Estimates for ideal, clean interfaces

Fd-3m YRh2(110) on I41/amd TiO2(101)
functional: ML-estimated r2SCAN+rVV10
remark: this method failed a lab check: work of separation
work of separation: 1.9 J m⁻²

P21/c SrNb2O6(101) on Pnma TaVO5(100)
functional: ML-estimated r2SCAN+rVV10
work of separation: 0.6 J m⁻²

ThP(100) [Fm-3m]/NbN(10-10) [P-6m2] interface
functional: ML-estimated r2SCAN+rVV10
work of separation: 1.9 J m⁻²

SrZrN2(10-14) [R-3m]/RuGe(100) [P2_13] interface
functional: ML-estimated r2SCAN+rVV10
work of separation: 1.9 J m⁻²

Sr2Nb2O7(010) [Cmc2_1]/AlGaAs2(100) [P-4m2] [zincblende (110)] interface
functional: ML-estimated r2SCAN+rVV10
work of separation: 1.3 J m⁻²

AgMg(110) on BaWO4(101) (scheelite structure)
functional: ML-estimated r2SCAN+rVV10
remark: this method failed a lab check: a work of adhesion's change between two substrates
work of separation: 0.5 J m⁻²

GeO2(10-10) [P3_121]/RbTbS2(10-14) [R-3m] interface
functional: ML-estimated r2SCAN+rVV10
work of separation: 1.3 J m⁻²

Pbcn Mo2C(111) on P42/mnm TaO2(110)
functional: ML-estimated r2SCAN+rVV10
work of separation: 2.4 J m⁻²

ThN(111) [Fm-3m]/BaCu2Se2(100) [Pnma] interface
functional: ML-estimated r2SCAN+rVV10
remark: this method failed a lab check: work of separation
work of separation: 2.4 J m⁻²

Ag3Sn(001) [Pmmn]/Ti3Ge(110) [I-4] interface
functional: ML-estimated r2SCAN+rVV10
work of separation: 2.3 J m⁻²

Pt2Si(112) [I4/mmm]/Cr5B3(101) [I4/mcm] interface
functional: ML-estimated r2SCAN+rVV10
work of separation: 4 J m⁻²

Fd-3m Fe3O4(110) on Fm-3m Ag(100)
functional: ML-estimated r2SCAN+rVV10
work of separation: 1 J m⁻²

LuPd(111) [Pm-3m]/Co(10-10) [P6_3/mmc] interface
functional: ML-estimated r2SCAN+rVV10
work of separation: 3.4 J m⁻²

LaCu2(10-11) [P6/mmm]/NiB(110) [Cmcm] interface
functional: ML-estimated r2SCAN+rVV10
work of separation: 3.5 J m⁻²

Fm-3m CeO2(110) on P21/c Pb2O3(100)
functional: ML-estimated r2SCAN+rVV10
work of separation: 1.6 J m⁻²

P-62m Pt2Ge(10-10) on I4/mcm V5Si3(110)
functional: ML-estimated r2SCAN+rVV10
work of separation: 4.3 J m⁻²